Approximate values: calculated results with some random noise added.

Here the binding energy (positive if they attract) (N_B(+1) + v_B(-1) → N_B–v_B(0)) for the vacancy–N complex (V_B–N_B) in hexagonal BN (remark: v_B can rearrange into a lower defect) is given by approximate r²SCAN as 2.49 eV.
If you need the hole barrier from the lower sheet into the upper for a bilayer with magnesium chloride on top of indium oxychloride (remark: this method failed a lab check: barrier for holes), approximate r2SCAN+rVV10 with HSE06 band edges gives 0.32 eV.
The approximate r²SCAN data give the upper bound on the migration barrier (within the (0 1 0) plane) for Coᵢ diffusion in ordered ferroelectric HfZrO₄ (charge state 0, unpaired electrons: 1) as about 2.4 eV.
In the case of Ga on Si's site next to a vacancy of Si in 4H-SiC (P63mc) (remark: Ga_Si–v_Si(0) can rearrange into a lower defect; Ga_Si–v_Si can rearrange into a lower defect; v_Si can rearrange into a lower defect), the binding energy (positive if they attract) (between neutral defects) from approximate HSE06 is about 0.90 eV.
Applied to the Co Σ19(331) GB with interstitial F at site 1, approximate r2SCAN (Ansatz) gives the segregation energy per defect as -2.46 eV.
Here the valence offset (film less substrate) for the bismuth phosphate (10-10) (P3₁21)/Ca₄Sb₂O (001) (I4/mmm) interface is given by approximate r2SCAN+rVV10 with HSE06 band edges as about -3.16 eV.
Evaluating the electron barrier from the lower sheet into the upper for SrFI on MoSi2N4 with approximate r2SCAN+rVV10 with HSE06 band edges gives 2.32 eV.
Approximate r²SCAN predicts the binding energy (positive if they attract) (H_i(+1) + O_i(+1) → H_i–O_i(+2)) for interstitial H next to interstitial O in α-Al2O3 (R-3c) to be about 0.0 eV.
The upper bound on the migration barrier (in all three dimensions) for V_Ti-mediated Ag_Ti diffusion in C54 TiSi₂, according to approximate r²SCAN, is about 4.30 eV.
Applied to the vacancy–Sr complex (V_La–Sr_La) in rhombohedral LaAlO₃ (remark: Sr_La–v_La(-2) has rearranged away from the named sites; the host may rearrange around Sr_La–v_La(-2)), approximate PBE0 gives the transition level above valence band (-2/-3) as about 1.13 eV.
